Machine-learning estimates, not calculations

Within ML-predicted r2SCAN+rVV10, a Be(0001) coating on YSi(010) (remark: this method has passed no lab check, and failed one on pairs that react) is found to have a separation work of 2.22 J m⁻².
Pd₇Se₄(010) [P2₁2₁2] on top of YAg(100) [Pm-3m] was studied in ML-predicted r2SCAN+rVV10, where its ideal work of separation (W_sep) equals 3.81 J m⁻².
Rh(100) [Fm-3m] on top of Pd₄Se(110) [P-42₁c] was studied in ML-predicted r2SCAN+rVV10, where its ideal work of separation (W_sep) equals 3.82 J m⁻².
RuAl(111) [Pm-3m] on top of Pd₂Si(10-10) [P-62m] was studied in ML-predicted r2SCAN+rVV10, where its ideal work of separation (W_sep) equals 4.18 J m⁻².
La(111) [Fm-3m] on top of MgAu(100) [Pm-3m] was studied in ML-predicted r2SCAN+rVV10, where its ideal work of separation (W_sep) equals 2.75 J m⁻².
Within ML-predicted r2SCAN+rVV10, P-6m2 WC(10-10) on I4/mcm Mo2B(001) is found to have an ideal work of separation (W_sep) of 6.38 J m⁻².
TiN(100) [Fm-3m] on top of Pa(101) [I4/mmm] was studied in ML-predicted r2SCAN+rVV10, where its ideal work of separation (W_sep) equals 3.13 J m⁻².
Within ML-predicted r2SCAN+rVV10, Fm-3m SrS(100) on P-43m Cu3TaTe4(100) is found to have an ideal work of separation (W_sep) of 0.69 J m⁻².
Within ML-predicted r2SCAN+rVV10, Sc₄C₃(100) [I-43d] on top of In₂O₃(100) [Ia-3] is found to have an ideal work of separation (W_sep) of 3.49 J m⁻².
TbHg(110) [Pm-3m] on top of Sr₂NBr(10-11) [R-3m] was studied in ML-predicted r2SCAN+rVV10 (remark: this method failed a lab check: work of separation), where its ideal work of separation (W_sep) equals 1.02 J m⁻².
Fm-3m ZrB12(111) on Fm-3m BaF2(111) was studied in ML-predicted r2SCAN+rVV10 (remark: this method failed a lab check: work of separation), where its ideal work of separation (W_sep) equals 0.7 J m⁻².
Pb(111) on Si3N4(0001) (β-silicon nitride structure) was studied in ML-predicted r2SCAN+rVV10 (remark: this method failed its lab check), where its separation work equals 0.7 J m⁻².